# Properties predicted by machine learning for known or invented materials

1. BaAg(CO3)2 in C2/c: ML-DFT (r2SCAN) Debye temperature of the mean phonon frequency 956 K
2. EuZn3 in P63/mmc: ML-DFT (r2SCAN) states at Fermi level with spin-orbit coupling 0.78 per eV per atom
3. Sr2RuSb in Pnma: ML-r2SCAN+rVV10 volume 29.5 Å³/atom
4. CeZn2Al2 in I4/mmm: ML-DFT (r2SCAN) unscreened plasma energy of free electrons 3.73 eV